At the ML-DD-RSH-CAM level, a Cr-for-Sb substitution in K₂AgSb (#63) (remark: further charges may be stable) shows a (+/0) level relative to the valence band maximum of 0.28 eV.